Predictions of a model fitted to DFT for possibly hypothetical materials.

Calculations on Fm-3m HoS(100) on Aem2 Bi2TeO5(100) with ML-r2SCAN+rVV10 with HSE06 band edges (remark: this method failed a lab check; 4f levels left out) yield an electron barrier of 0.13 eV.

Calculations on ordered SrSe0.5S0.5 in C222, #21 with ML-DFT-r2SCAN yield an electronic permittivity by r2SCAN of 4.49.

Calculations on melt-quenched amorphous Si0.64Ta0.28Sr0.08O2.06 with ML-DFT-HSE06 (remark: a learned potential made the glass) yield a predicted gap with tail states of 5.10 eV.

With ML-DFT-r2SCAN, we obtain for BaNi2Al2 in P4/nmm a plasma frequency of 4.11 eV.

With ML-DFT-r2SCAN, we obtain for MnAu6Ga2 in C2/m a bulk modulus of 121 GPa.

With ML-DFT-r2SCAN, we obtain for ruthenium in aluminum at 650 K a free energy of segregation to grain boundaries of -0.48 eV.

With ML-r2SCAN+rVV10, we obtain for the (001) surface of KMnP (potassium manganese phosphide) in P4/nmm, #129 an ionization potential of 1.41 eV.

With ML-r2SCAN with HSE06's shift, we obtain for amorphous Al38N38B17Hf7 oxide (remark: a learned potential made the glass; this method failed a lab check) a predicted Tauc gap of 4.73 eV.